Estimated by a model fitted to DFT

Crystal; Space group; System; Method; Remark; Result
BN; -; +1 state of La_i, hexagonal; ML-estimated r2SCAN; -; migration barrier 0.39 eV
AlAs; F-43m; palladium migration by the interstitial mechanism, zinc-blende, charge +1; ML-estimated HSE06; -; migration energy 0.43 eV
α-SnO; -; arsenic at an oxygen site next to potassium on the tin site; ML-estimated HSE06; -; binding energy (positive if they attract) (As_O(-1) + K_Sn(-1) → As_O–K_Sn(-2)) -0.38 eV
Y2O3; -; P on O moving with a neighbouring V_O in charge state -1, bixbyite; ML-predicted r2SCAN; -; rate-limiting migration barrier 2.81 eV
β-Ga2O3; -; P_Ga-V_Ga pair in the -3 charge state; ML-r2SCAN; -; migration barrier 3.07 eV
crystalline InGaZnO4, with Ga and Zn ordered in rows; -; potassium atom occupying an indium site paired with substitutional magnesium on the zinc sublattice; ML-HSE06; -; binding energy of the -1 complex 0.03 eV
rutile TiO2; -; Zr on Ti's site next to interstitial Cu; estimated HSE06; -; binding energy (positive if they attract) (Zr_Ti(0) + Cu_i(+2) → Zr_Ti–Cu_i(+2)) -0.01 eV
zinc-blende GaAs; -; Cl on As's site next to N on As's site; ML-predicted HSE06; -; binding energy for all-neutral constituents 0.38 eV
baddeleyite (ZrO2); -; vacancy of Zr next to interstitial Mn; ML-predicted HSE06; shallow levels aren't counted; energy of the 0/-1 transition below the conduction band bottom 3.34 eV
SiC; P63mc; N migration by the interstitial mechanism, 4H, charge +1; estimated r2SCAN; -; activation energy for migration 2.48 eV
bixbyite Sc2O3; -; F_O-Fe_i pair; surrogate HSE06; -; binding energy (positive if they attract) (between neutral defects) 0.51 eV
wurtzite ZnO; P63mc; Na on Zn's site next to interstitial Ni; surrogate HSE06; -; binding energy (positive if they attract) (Na_Zn(-1) + Ni_i(+1) → Na_Zn–Ni_i(0)) 0.88 eV
rhombohedral LiTaO3; -; vanadium hopping between interstitial positions, q = +2; estimated HSE; -; migration barrier 2.28 eV
HfSiO4; I41/amd; Cd on Si's site next to In on Si's site; ML-estimated HSE06; shallow levels aren't counted; transition level for 0/-1 relative to the VBM 0.99 eV
rhombohedral LaAlO3; -; one Be atom in an interstitial position immediately neighbouring Sn substituting for La; surrogate HSE06; shallow levels aren't counted; (+3/+1) level measured from the valence band maximum 3.37 eV
monoclinic HfO2; -; Nb on Hf's site next to Ta on Hf's site; ML-HSE06; shallow levels aren't counted; +1/0 thermodynamic level (from VBM) 4.25 eV
diamond cubic Si; -; vacant silicon site next to interstitial nickel; estimated HSE06; shallow levels aren't counted; transition level above valence band (0/-1) 0.57 eV
ZrSiO4; I41/amd; interstitial N atoms carrying total charge +1, zircon-type; ML-estimated HSE06; -; hopping barrier for long-range diffusion 2.17 eV
wurtzite GaN; -; Na at an interstitial site next to a single Cl interstitial; ML-predicted HSE06; shallow levels aren't counted; position of the +2/+1 level above the VBM 1.96 eV
low quartz (SiO2); -; interstitial K next to interstitial Na; estimated HSE06; -; binding energy, neutral complex from neutral partners 3.65 eV
cubic GaP; -; extra H atom between lattice sites next to the Be_Ga substitutional defect; ML-estimated HSE06; shallow levels aren't counted; ε(0/-2) above the valence band maximum 1.92 eV
α-Al2O3; R-3c; Be_Al-Zr_Al pair; surrogate HSE06; shallow levels aren't counted; +2/+1 thermodynamic level (from VBM) 0.49 eV
rutile SnO2; -; F in place of one O atom next to Hf in place of one Sn atom; estimated HSE06; -; Fermi-level-dependent binding energy at the valence band's top 0.02 eV
beta-Si3N4; -; 1NN complex of Re on the Si sublattice with interstitial C; ML-HSE06; -; pair binding energy for a Fermi level at the conduction band's bottom -0.2 eV
fcc Cu; -; N on the Cu site paired with a Cu vacancy; ML-estimated r2SCAN; -; migration barrier 1.01 eV
bixbyite In2O3; -; complex of antimony at an indium site and a Sn_In substitution; ML-HSE06; -; binding energy (Fermi level at mid-gap) -0.7 eV
Cu2O; Pn-3m; hafnium migration by the interstitial mechanism, cuprite, charge +2; estimated HSE06; -; migration enthalpy 1.21 eV
C; Fd-3m; substitutional Ba on the C sublattice diffusing with a C vacancy in charge state +2, diamond-cubic; ML-predicted r2SCAN; -; long-range migration barrier 9.04 eV
BeO; P63mc; niobium hopping via vacancies, wurtzite, on Be's site, paired with a vacancy of Be, charge -1; ML-estimated r2SCAN; -; energy barrier for diffusion (excluding formation) 2.55 eV
In0.5Ga0.5As, with In and Ga in alternate (001) planes (the real alloy is mostly random); -; S_As-Ta_Ga pair; ML-predicted HSE06; shallow levels aren't counted; thermodynamic charge transition level (+2/+1) from the valence band 0.1 eV
Ge-I; -; nearest-neighbour configuration of S on the Ge sublattice and the C_i defect; ML-predicted HSE06; -; energy gain upon S_Ge(0) + C_i(0) → S_Ge–C_i(0) 2.15 eV
2H-AlN; -; H_i interstitial beside a Be_i interstitial; ML-predicted HSE06; -; binding energy of the pair in charge state +1 2.23 eV